Machine-learning estimates, not calculations

crystal  space group  system  theory  remark  result
wurtzite BeO  P63mc  Ga on Be's site next to Si on Be's site  ML-estimated HSE06 hybrid DFT  shallow levels aren't counted  E(3-/5-) - E_VBM 9.5 eV
α-Al2O3  R-3c  P on Al's site next to Re on Al's site  estimated HSE06 hybrid DFT  -  binding energy (energy released on pairing) for neutral pair from neutral constituents 1.29 eV
cubic C  Fd-3m, cubic  Al_{C}-Cl_{i} complex  surrogate HSE06 hybrid DFT  -  binding energy (energy released on pairing) for E_F at the VBM 1.82 eV
alpha-quartz SiO2  -  K_{i}-Li_{i} complex  ML-estimated HSE06 hybrid DFT  -  binding energy (energy released on pairing) for neutral pair from neutral constituents 3.83 eV
HfO2  Pca21  O on Hf's site next to interstitial Fe  surrogate HSE06 hybrid DFT  shallow levels aren't counted  E_CBM - E(0/-) 2.84 eV
4H-SiC  P63mc, hexagonal  Cl_{C}-Co_{i} complex  surrogate HSE06 hybrid DFT  -  binding energy (energy released on pairing) for (Cl_{C}-Co_{i})^× formed from Cl_{C}^× + Co_{i}^× 1.37 eV
A-type La2O3  -  Cl_{O}-N_{O} complex  ML-HSE06 hybrid DFT  -  binding energy (energy released on pairing) for (Cl_{O}-N_{O})^•••••• formed from Cl_{O}^• + N_{O}^••••• 0.03 eV
molybdenite (MoS2)  P63/mmc, hexagonal  Nb_{Mo}-Nb_{Mo} complex  ML-predicted HSE06 hybrid DFT  -  binding energy (energy released on pairing) for neutral pair from neutral constituents -0.53 eV